Predictions of a model fitted to DFT for real and hypothetical materials (not simulated directly).

Crystal & Symmetry & Theory & Result \\
\hline
La3LuBeS7 & P63 & ML-r2SCAN meta-GGA & electronic band gap at the r2SCAN level without SOC 2.09 eV \\
AlSbSe4 & P-1 & ML-r2SCAN+rVV10 & theoretical minimum κL 0.324 W/mK \\